crystal  symmetry  functional  highest plasma frequency [eV]
Sr2Ca12Sn7  P-6, No. 174  ML-DFT (r2SCAN)  0.82
Ba4Mg5  I4/mmm, No. 139  ML-DFT (r2SCAN)  2.73
SrSc6Al8Ni5Sn2  P-62m, No. 189  ML-DFT (r2SCAN)  3.83
ScSn3Zn2  P4/mmm, No. 123  ML-DFT (r2SCAN)  6.60
Al2Rh5Sb  Pbam  ML-DFT (r2SCAN)  3.03
NiGeAs  Pmn21  ML-DFT (r2SCAN)  5.90
MgRhIr2Zn6  Cmmm  ML-DFT (r2SCAN)  5.28
TiMn2W8  C2/m, No. 12  ML-DFT (r2SCAN)  3.59
Ca3GaPdSn2  Imm2, No. 44  ML-DFT (r2SCAN)  3.85
MoCo2  Cmcm, No. 63  ML-DFT (r2SCAN)  3.14
SrNi5Te2  Immm, No. 71  ML-DFT (r2SCAN)  3.43
SbNbCS  P-6m2, No. 187  ML-DFT (r2SCAN)  5.57
YRh2GaGe  P4/nmm, No. 129  ML-DFT (r2SCAN)  4.64
YSnGa  P-6m2  ML-DFT (r2SCAN)  2.74
YCuTe  P-62m  ML-DFT (r2SCAN)  1.66
Pd7GaGe2  P2/m, No. 10  ML-DFT (r2SCAN)  4.92
Sr4FeNb9O18  P4/mmm, No. 123  ML-DFT (r2SCAN)  3.09
LaMg10Ag2  Fmmm, No. 69  ML-DFT (r2SCAN)  4.65
Ca2Ni2ZnIn3  Cm, No. 8  ML-DFT (r2SCAN)  4.92
Hf4CuAlC2  P4_2/mmc, No. 131  ML-DFT (r2SCAN)  4.01
Ba8GeN2  C2/m, No. 12  ML-r²SCAN+rVV10  1.33
TaCr2Fe9  P4/mmm  ML-DFT (r2SCAN)  3.63
TiFe4Si2  Pnnm, No. 58  ML-DFT (r2SCAN)  2.89
Mg3SnGa  P1, No. 1  ML-DFT (r2SCAN)  5.00